Rough figures, taken from calculations and perturbed at random

formula	symmetry	case	theory	remark	result
fcc copper	Fm-3m, no. 225	niobium–vacancy pair moving on the copper sublattice	approximate DFT-r2SCAN	-	migration barrier (in all three dimensions) 0.33 eV
ordered ferroelectric hafnium zirconate	Pc, no. 7	diffusion of interstitial palladium, q = +2	approximate DFT-r2SCAN	-	migration barrier (along [1 0 0]) 2.1 eV
hexagonal lanthanum sesquioxide	P-3m1, no. 164	diffusion of interstitial copper, q = +1	approximate DFT-HSE06	-	migration barrier (within the (0 0 1) plane) 0.28 eV
bixbyite diindium trioxide	Ia-3, no. 206	zirconium–vacancy pair moving on the indium sublattice, q = -2	approximate DFT-r2SCAN	-	migration barrier (in all three dimensions) 2.71 eV
rhombohedral lithium metatantalate	R3c, no. 161	diffusion of interstitial calcium, q = +2	approximate DFT-r2SCAN	In r2SCAN the search met a form with two or more host atoms on other elements' sites, 3.2 eV under the path's top	migration barrier (in all three dimensions) 3.94 eV
ZnTe	F-43m	Be migration by the interstitial mechanism, zinc-blende, charge +2	approximate DFT-r2SCAN	-	migration barrier (in all three dimensions) 0.76 eV
rock-salt magnesium monoxide	Fm-3m, no. 225	diffusion of interstitial boron, q = +3	approximate DFT-r2SCAN	-	migration barrier (in all three dimensions) 2.96 eV
ordered zinc-blende InGaAs2	P-4m2, no. 115	diffusion of interstitial oxygen, q = 0	approximate DFT-r2SCAN	-	migration barrier (within the (0 0 1) plane) 1.56 eV
TiO2	I41/amd	Fe migration by the interstitial mechanism, anatase, charge +3, unpaired electrons: 5	approximate DFT-r2SCAN	-	migration barrier (in all three dimensions) 0.86 eV
SnO2	P42/mnm	Mg migration by the interstitial mechanism, rutile, charge +2	approximate DFT-HSE06	-	migration barrier (along [0 0 1]) 0.09 eV
Pt	Fm-3m	C migration by the interstitial mechanism, fcc	approximate DFT-r2SCAN	-	migration barrier (in all three dimensions) 1.54 eV
wurtzite aluminium nitride	P6_3mc, no. 186	calcium–vacancy pair moving on the aluminum sublattice, q = -4	approximate DFT-r2SCAN	The guest and the vacancy have formal charges of one sign, so they may repel, and be kept together only by the definition	migration barrier (within the (0 0 1) plane) 2.18 eV
GaN	P63mc	B migration by the interstitial mechanism, wurtzite, charge +3	approximate DFT-r2SCAN	-	migration barrier (within the (0 0 1) plane) 0.96 eV
zinc-blende gallium(III) antimonide	F-43m, no. 216	diffusion of interstitial bromine, q = +1	approximate DFT-HSE06	The final single points moved r2SCAN's barrier by -0.14 eV, so it depends on the k-points, or on which electronic state a run finds	migration barrier (in all three dimensions) 1.3 eV
tetragonal tin(II) oxide	P4/nmm, no. 129	fluorine–vacancy pair moving on the oxygen sublattice, q = +1	approximate DFT-r2SCAN	-	migration barrier (within the (0 0 1) plane) 1.64 eV
zinc-blende gallium monoarsenide	F-43m, no. 216	diffusion of interstitial lanthanum, q = +3	approximate DFT-r2SCAN	-	migration barrier (in all three dimensions) 1.2 eV
GeO2	P3121	Mn migration by the interstitial mechanism, α-quartz, charge +2, unpaired electrons: 5	approximate DFT-HSE06	-	migration barrier (along [0 0 1]) 0.41 eV
cuprite red copper oxide	Pn-3m, no. 224	diffusion of interstitial cobalt, q = 0, unpaired electrons: 3	approximate DFT-HSE06	The search reached its limit of time before it had tried every likely hop, so a lower path is likelier than usual; Not every hop of the path was converged in the final supercell	migration barrier (in all three dimensions) 0.38 eV
ZnS	F-43m	Mn migration by the interstitial mechanism, zinc-blende, charge +2, unpaired electrons: 5	approximate DFT-r2SCAN	-	migration barrier (in all three dimensions) 0.81 eV
HfO2	P21/c	Co migration by the interstitial mechanism, monoclinic, charge 0, unpaired electrons: 1	approximate DFT-r2SCAN	-	migration barrier (within the (1 0 0) plane) 2.17 eV
zinc-blende cadmium(II) telluride	F-43m, no. 216	diffusion of interstitial nickel, q = 0	approximate DFT-r2SCAN	The lowest form's or the saddle's largest moves, in the smaller cell and then in HSE06, add up to over 0.8 Å, so HSE06's value is less sure	migration barrier (in all three dimensions) 0.21 eV
diamond-cubic elemental silicon	Fd-3m, no. 227	diffusion of interstitial argon, q = 0	approximate DFT-r2SCAN	-	migration barrier (in all three dimensions) 0.88 eV
wurtzite zinc monoxide	P6_3mc, no. 186	nickel–vacancy pair moving on the zinc sublattice, q = -2, unpaired electrons: 2	approximate DFT-r2SCAN	-	migration barrier (within the (0 0 1) plane) 0.6 eV
bixbyite scandium sesquioxide	Ia-3, no. 206	diffusion of interstitial phosphorus, q = -1	approximate DFT-r2SCAN	-	migration barrier (in all three dimensions) 1.6 eV
zinc-blende gallium monophosphide	F-43m, no. 216	diffusion of interstitial lithium, q = +1	approximate DFT-HSE06	-	migration barrier (in all three dimensions) 0.66 eV
fcc nickel	Fm-3m, no. 225	silver–vacancy pair moving on the nickel sublattice	approximate DFT-r2SCAN	-	migration barrier (in all three dimensions) 1.18 eV
bcc columbium	Im-3m, no. 229	chromium–vacancy pair moving on the niobium sublattice	approximate DFT-r2SCAN	-	migration barrier (in all three dimensions) 0.99 eV